Wherever a method is named below, the value is a machine-learned estimate of what it would give, not a calculation or measurement. Some random noise has been added.

Property: relaxed work of separation (cost per unit area of detaching the film, with the impurity on the more favourable face); system: the Sr(001)/ZrC(001) (rock salt structure) junction incorporating 7.7e14 atoms/cm² of O (remark: this method has passed no lab check, and failed one on pairs that react); ML-estimated r2SCAN+rVV10 value: 0.24 J/m².
The ML-estimated r2SCAN number for the separation energy per unit area (after relaxation, impurity kept on the side that minimizes the energy) of Mo(110) deposited over B at an areal density of 9.1 nm^-2 on NaCl(110) (rock salt structure) (remark: not checked against measurements) is 0.3 J/m².
Density functional theory with ML-estimated r2SCAN puts the work of separation for In(101) in contact with LiF(110) (rock salt structure) across an interface containing 8.2 atoms of B per square nanometre (remark: not checked against measurements) at 0.5 J/m².
The ML-estimated r2SCAN result for the work of separation of Ce(111) deposited over an amount of Zr equivalent to 1 ML on Sr-ended SrHfO3(101) (orthorhombic perovskite structure) (remark: not checked against measurements) is 2.0 J/m2.
Within ML-estimated r2SCAN+rVV10, the relaxed separation work (lower of the values for leaving the impurity on the film or on the substrate) for Rh(001) on rhombohedral perovskite-type LaAlO3(10-10) with an amount of B equivalent to 1/2 ML where the two meet (remark: this method failed a lab check: a work of adhesion's change between two substrates) comes to about 1.64 J/m².
For the interface between Al(111) and C49-type HfSi2(101) containing B at a dose of 5.3e14 cm^-2 (remark: not checked against measurements), the ML-estimated r2SCAN relaxed work of separation (cost per unit area of detaching the film, with the impurity on the more favourable face) is 2.02 J/m².
The relaxed interfacial work of separation obtained with ML-estimated r2SCAN+rVV10 for Ga(010)/molybdenum disilicide-type WSi2(101) with an amount of Cl equivalent to 1.12 ML between film and substrate (remark: this method has passed no lab check, and failed one on pairs that react) is about 0.8 J/m2.
The relaxed work of separation that ML-estimated r2SCAN+rVV10 assigns to Au(001) deposited over 3.4 atoms/nm² of C on HfO2(-111) (baddeleyite structure) (remark: this method failed a lab check: a work of adhesion's change between two substrates) is 0.57 J/m2.
As for the Re(0001)-on-rock salt-type MgO(110) interface carrying 9.2 atoms of S per square nanometre (remark: not checked against measurements), the relaxed work of adhesion with ML-estimated r2SCAN comes out at 0.6 J/m².
Evaluating the relaxed work of separation (cost per unit area of detaching the film, with the impurity on the more favourable face) for Ce(001) bonded to Zr-ended aluminium diboride-type ZrB2(0001) with 4.8 atoms of Mn per square nanometre in between (remark: this method has passed no lab check, and failed one on pairs that react) with ML-estimated r2SCAN+rVV10 gives about 3.2 J/m².
If you need the relaxed adhesion energy (work per area to split the interface, minimized over which surface keeps the impurity) for Al(111) bonded to TiSi2(010) (C49 structure) with 1.2e15 C atoms per square centimetre in between (remark: this method has passed no lab check, and failed one on pairs that react), ML-estimated r2SCAN+rVV10 gives about 1.5 J/m².
[ML-estimated r2SCAN] The interfacial work of separation (both surfaces relaxed, impurity retained by the one that binds it more strongly) for the Mo(110)/rock salt-type NbC(001) interface after the addition of 0.43 ML of O (remark: not checked against measurements) is about 0.92 J/m2.
